Estimates for ideal, clean interfaces

Crystal & Method & Remark & Work of separation [J m⁻²] \\
\hline
Ti (0001) coating on Li3PO4 (010) (lithiophosphate structure) & ML-predicted r2SCAN+rVV10 & this method failed a lab check: a work of adhesion's change between two substrates & 0.97 \\
tetragonal NbGa3 (101) on a cubic SrPd2 (111) substrate & ML-predicted r2SCAN+rVV10 & - & 2.35 \\
cubic YB12 (100) on a tetragonal WSi2 (001) substrate & ML-predicted r2SCAN+rVV10 & - & 3.36 \\
cubic Cu (100) on a cubic MgPd (110) substrate & ML-predicted r2SCAN+rVV10 & - & 2.75 \\
Sr (111) coating on K-ended KMgF3 (001) (cubic perovskite structure) & ML-predicted r2SCAN+rVV10 & this method failed a lab check: a work of adhesion's change between two substrates & 0.27 \\
Al (111) coating on TaC (110) (rock salt structure) & ML-predicted r2SCAN+rVV10 & this method has passed no lab check, and failed one on pairs that react & 3.66 \\
orthorhombic Ca2SnO4 (010) on a rhombohedral YOF (0001) substrate & ML-predicted r2SCAN+rVV10 & - & 0.94 \\
rhombohedral InF3 (01-12) on a rhombohedral ZnSnF6 (11-20) substrate & ML-predicted r2SCAN+rVV10 & - & 1.02 \\
Im-3m Cs(110) on I4/mcm Fe2B(001) & ML-predicted r2SCAN+rVV10 & - & 0.96 \\
hexagonal ZnS (10-10) [4H polytype] on a hexagonal Li3N (11-20) substrate & ML-predicted r2SCAN+rVV10 & - & 1.54 \\
cubic LaPt2 (100) on an orthorhombic CaTiO3 (100) substrate & ML-predicted r2SCAN+rVV10 & this method failed a lab check: work of separation & 1.34 \\
cubic CuAu3 (110) on a cubic AuZn (111) substrate & ML-predicted r2SCAN+rVV10 & - & 2.65 \\
Tl (0001) coating on OsO2 (101) (rutile structure) & ML-predicted r2SCAN+rVV10 & this method has passed no lab check, and failed one on pairs that react & 1.08 \\
Cmcm HfTe5(010) on Im-3m Nb(110) & ML-predicted r2SCAN+rVV10 & - & 1.78 \\
trigonal PtTe2 (0001) on a tetragonal NbP (001) substrate & ML-predicted r2SCAN+rVV10 & - & 2.29 \\
P63/mmc Mg(0001) on Fd-3m LaRu2(111) & ML-predicted r2SCAN+rVV10 & - & 1.76 \\
orthorhombic PtGe2 (110) on a cubic HfN (100) substrate & ML-predicted r2SCAN+rVV10 & - & 1.82 \\
cubic PtSn2 (111) on a cubic Ge (111) substrate & ML-predicted r2SCAN+rVV10 & this method failed a lab check: work of separation & 1.51 \\
Ir (111) coating on BaWO4 (001) (scheelite structure) & ML-predicted r2SCAN+rVV10 & this method failed a lab check: a work of adhesion's change between two substrates & 0.83 \\
orthorhombic Nb5B6 (010) on a cubic Rh2P (110) substrate & ML-predicted r2SCAN+rVV10 & - & 4.24 \\
P63/mmc Er(0001) on R-3m Sr3V2O8(01-12) & ML-predicted r2SCAN+rVV10 & this method failed a lab check: work of separation & 1.62 \\
monoclinic ZnWO4 (110) on a trigonal Ac2O3 (0001) substrate & ML-predicted r2SCAN+rVV10 & - & 1.88 \\
tetragonal YSi2 (001) on a rhombohedral CuInO2 (11-20) substrate & ML-predicted r2SCAN+rVV10 & this method failed a lab check: work of separation & 1.73 \\
W (100) [Im-3m] on an orthorhombic YF3 (010) substrate & ML-predicted r2SCAN+rVV10 & this method failed a lab check: work of separation & 0.94 \\
tetragonal NbIr (110) on a tetragonal CuInS2 (110) substrate & ML-predicted r2SCAN+rVV10 & this method failed a lab check: work of separation & 2.39 \\
orthorhombic BaPd (010) on a cubic YRh2 (110) substrate & ML-predicted r2SCAN+rVV10 & - & 1.92 \\
P-6m2 ZrTe(10-11) on I41/amd HfSiO4(101) & ML-predicted r2SCAN+rVV10 & this method failed a lab check: work of separation & 1.8 \\
cubic ZrW2 (110) on a cubic YRh2 (110) substrate & ML-predicted r2SCAN+rVV10 & - & 5.65 \\
cubic LiGa (111) on a hexagonal Sr3GaN3 (0001) substrate & ML-predicted r2SCAN+rVV10 & this method failed a lab check: work of separation & 1.48 \\
Ba (110) coating on NbN (001) (rock salt structure) & ML-predicted r2SCAN+rVV10 & this method has passed no lab check, and failed one on pairs that react & 1.11 \\
cubic HoRh (100) on a hexagonal CdBr2 (0001) [4H polytype] substrate & ML-predicted r2SCAN+rVV10 & this method failed a lab check: work of separation & 1 \\
P6/mmm HfB2(0001) on Pbca HfO2(010) & ML-predicted r2SCAN+rVV10 & this method failed a lab check: work of separation & 3.46 \\